Estimated by a model fitted to DFT

[surrogate HSE06] monoclinic HfO2, substitutional Zr on the Hf sublattice paired with an extra, interstitial Co atom: charge-neutral pair binding energy = 0.08 eV